Machine-learning estimates, not calculations

[estimated r²SCAN+rVV10] YAg(111)/Ti₅Te₄(110) stack: work per unit area to separate the interface into two free surfaces = 1.28 J/m^2
[estimated r²SCAN+rVV10] Ti(0001) on a NaCl(110) substrate (remark: this method failed a lab check: a work of adhesion's change between two substrates): reversible work per unit area to separate the interface into two free surfaces = 0.87 J/m^2
[estimated r²SCAN+rVV10] Na(100)/ThN(100) stack: work per unit area to separate the interface into two free surfaces = 0.52 J/m^2
[estimated r²SCAN+rVV10] Ti(0001) on a TiSi(210) substrate (remark: this method has passed no lab check, and failed one on pairs that react): reversible work per unit area to separate the interface into two free surfaces = 3.84 J/m^2